Estimates for ideal, clean interfaces

compound & method & remark & work of separation [J/m²] \\
\hline
Pm-3m YPt3(100) on R-3m RbHoO2(10-11) & surrogate r²SCAN+rVV10 & this method failed a lab check: work of separation & 0.8 \\
NbIr(100) [P4/mmm]/NaErS$_{2}$(0001) [R$\bar{3}$m] junction & surrogate r²SCAN+rVV10 & this method failed a lab check: work of separation & 1.4 \\
TaSi$_{2}$(10$\bar{1}$1) [P6$_{4}$22]/Co(10$\bar{1}$0) [P6$_{3}$/mmc] junction & surrogate r²SCAN+rVV10 & - & 4.4 \\
Hf$_{3}$Te$_{2}$(001) [I4/mmm]/Ba$_{4}$As$_{2}$O(001) [I4/mmm] junction & surrogate r²SCAN+rVV10 & this method failed a lab check: work of separation & 0.5 \\
Pm-3m ScAl3(100) on R-3m RbHoS2(0001) & surrogate r²SCAN+rVV10 & this method failed a lab check: work of separation & 0.3 \\
AgMg(110) coating on B-terminated HfB$_{2}$(0001) & surrogate r²SCAN+rVV10 & this method has passed no lab check, and failed one on pairs that react & 3.1 \\
NbSe$_{2}$(0001) [P6$_{3}$/mmc]/SiC(110) [F$\bar{4}$3m] junction & surrogate r²SCAN+rVV10 & this method failed a lab check: work of separation & 0.7 \\
BaF$_{2}$(110) [Fm$\bar{3}$m]/Ca$_{2}$Si(011) [Pnma] junction & surrogate r²SCAN+rVV10 & - & 1.1 \\
IrO$_{2}$(100) [P4$_{2}$/mnm]/TaNi$_{2}$(112) [I4/mmm] junction & surrogate r²SCAN+rVV10 & - & 4.9 \\
Nd$_{2}$O$_{2}$Se(0001) [P$\bar{3}$m1]/NdOCl(001) [P4/nmm] junction & surrogate r²SCAN+rVV10 & - & 0.6 \\
TiIr$_{3}$(100) [Pm$\bar{3}$m]/ThSe(100) [Fm$\bar{3}$m] junction & surrogate r²SCAN+rVV10 & - & 3.3 \\
NbB(111) [Cmcm]/Ba$_{3}$V$_{2}$O$_{8}$(01$\bar{1}$5) [R$\bar{3}$m] junction & surrogate r²SCAN+rVV10 & this method failed a lab check: work of separation & 1.4 \\